# Predictions of a model fitted to DFT for known or invented materials (not first-principles results)

[ML-r²SCAN with HSE06 band edges] Al2Se3 (Cc, no. 9), substitutional nitrogen on the selenium site (NSe) (remark: further charges may be stable): trap level Et − Ev (-/0) = 0.46 eV
[ML-r²SCAN with HSE06's shift] amorphous germanium aluminum oxynitride (Ge0.56Al0.44O1.024N0.504) (remark: a learned potential made the glass; this method failed a lab check): estimated Eg (Tauc) = 3.87 eV
[ML-HSE06] TmBa2SbO6 (P2_1/c, no. 14) (remark: 4f levels left out): estimated E_gap = 5.77 eV
[ML-r²SCAN with HSE06 band edges] maricite-type VMgAgO4, hydrogen interstitial (H_i) (remark: further charges may be stable): trap level Et − Ev (0/+) = 2.62 eV